{"formula": "a-Co0.63B0.11P0.26", "xc": "ML-r²SCAN", "remark": "a learned potential made the glass", "density [g/cm^3]": 7.40}
{"formula": "non-crystalline Ta0.51B0.38Zr0.11O2.065", "xc": "ML-r2SCAN+rVV10", "remark": "a learned potential made the glass", "density [g/cm^3]": 5.67}
{"formula": "non-crystalline Sn0.53Ga0.24In0.15Lu0.08O1.765", "xc": "ML-r2SCAN+rVV10", "remark": "a learned potential made the glass", "density [g/cm^3]": 6.64}
{"formula": "amorphous Ge28Sb13Te59", "xc": "ML-r2SCAN+rVV10", "remark": "a learned potential made the glass", "density [g/cm^3]": 5.63}
{"formula": "amorphous Ta74Sn22Fe4 oxide", "xc": "ML-r2SCAN+rVV10", "remark": "a learned potential made the glass", "density [g/cm^3]": 7.33}
{"formula": "amorphous Ge73Mg22Sb5 oxide", "xc": "ML-r2SCAN+rVV10", "remark": "a learned potential made the glass", "density [g/cm^3]": 4.13}
{"formula": "a-Co0.64Ti0.07P0.29", "xc": "ML-r²SCAN", "remark": "a learned potential made the glass", "density [g/cm^3]": 7.41}
{"formula": "a-Co0.81Y0.1Fe0.09", "xc": "ML-r²SCAN", "remark": "a learned potential made the glass", "density [g/cm^3]": 7.99}
{"formula": "a-Al0.35W0.28Zr0.22Co0.15", "xc": "ML-r²SCAN", "remark": "a learned potential made the glass", "density [g/cm^3]": 9.01}
{"formula": "non-crystalline HfCaYOxNy (Hf:Ca:Y = 83:12:5, O:N = 34:66)", "xc": "ML-r2SCAN+rVV10", "remark": "a learned potential made the glass", "density [g/cm^3]": 9.07}
{"formula": "amorphous Ti81S19 oxide", "xc": "ML-r2SCAN+rVV10", "remark": "a learned potential made the glass", "density [g/cm^3]": 3.59}
{"formula": "a-Ni0.63Co0.03Si0.34", "xc": "ML-r²SCAN", "remark": "a learned potential made the glass", "density [g/cm^3]": 7.29}
{"formula": "non-crystalline SiBaOxNy (Si:Ba = 87:13, O:N = 43:57)", "xc": "ML-r2SCAN+rVV10", "remark": "a learned potential made the glass", "density [g/cm^3]": 3.25}
{"formula": "a-Cu0.69Li0.22Mo0.09", "xc": "ML-r²SCAN", "remark": "a learned potential made the glass", "density [g/cm^3]": 7.01}
{"formula": "non-crystalline HfScSiOxNy (Hf:Sc:Si = 71:23:6, O:N = 50:50)", "xc": "ML-r2SCAN+rVV10", "remark": "a learned potential made the glass", "density [g/cm^3]": 8.41}
{"formula": "non-crystalline La0.35Al0.33Hf0.21Sc0.11O1.605", "xc": "ML-r2SCAN+rVV10", "remark": "a learned potential made the glass", "density [g/cm^3]": 5.89}
{"formula": "non-crystalline Nb0.09Sb0.64S0.27", "xc": "ML-r2SCAN+rVV10", "remark": "a learned potential made the glass", "density [g/cm^3]": 5.31}
{"formula": "amorphous As36Sb29S29Te6", "xc": "ML-r2SCAN+rVV10", "remark": "a learned potential made the glass", "density [g/cm^3]": 4.69}
{"formula": "amorphous Al55La30Y10Hf5 oxynitride with 50% N", "xc": "ML-r2SCAN+rVV10", "remark": "a learned potential made the glass", "density [g/cm^3]": 4.94}
{"formula": "non-crystalline Al0.73Zr0.27O1.635", "xc": "ML-r2SCAN+rVV10", "remark": "a learned potential made the glass", "density [g/cm^3]": 3.93}
{"formula": "a-W0.42Hf0.34Ni0.24", "xc": "ML-r²SCAN", "remark": "a learned potential made the glass", "density [g/cm^3]": 15.22}
{"formula": "non-crystalline W0.89Zr0.11O2.89", "xc": "ML-r2SCAN+rVV10", "remark": "a learned potential made the glass", "density [g/cm^3]": 5.35}
{"formula": "non-crystalline Zr0.45Pd0.31Ti0.06N0.18", "xc": "ML-r²SCAN", "remark": "a learned potential made the glass", "density [g/cm^3]": 7.86}
{"formula": "a-W0.56Zr0.1B0.34", "xc": "ML-r²SCAN", "remark": "a learned potential made the glass", "density [g/cm^3]": 14.48}
{"formula": "a-Fe0.7Co0.1Mg0.06P0.14", "xc": "ML-r²SCAN", "remark": "a learned potential made the glass", "density [g/cm^3]": 6.93}
{"formula": "amorphous S92Hf8 oxynitride with 31% N", "xc": "ML-r2SCAN+rVV10", "remark": "a learned potential made the glass", "density [g/cm^3]": 3.47}
{"formula": "non-crystalline Hf0.55Ta0.35W0.1O2.275", "xc": "ML-r2SCAN+rVV10", "remark": "a learned potential made the glass", "density [g/cm^3]": 8.29}
{"formula": "non-crystalline Zn0.45Ga0.23W0.16In0.16O1.515", "xc": "ML-r2SCAN+rVV10", "remark": "a learned potential made the glass", "density [g/cm^3]": 6.05}
{"formula": "non-crystalline Si0.74Zr0.15Y0.11O1.945", "xc": "ML-r2SCAN+rVV10", "remark": "a learned potential made the glass", "density [g/cm^3]": 2.98}
{"formula": "a-W0.72Nb0.28", "xc": "ML-r²SCAN", "remark": "a learned potential made the glass", "density [g/cm^3]": 15.39}
{"formula": "non-crystalline In0.49Te0.15Se0.12S0.24", "xc": "ML-r2SCAN+rVV10", "remark": "a learned potential made the glass", "density [g/cm^3]": 5.49}
{"formula": "amorphous Ge45Zn40W15 oxide", "xc": "ML-r2SCAN+rVV10", "remark": "a learned potential made the glass", "density [g/cm^3]": 5.14}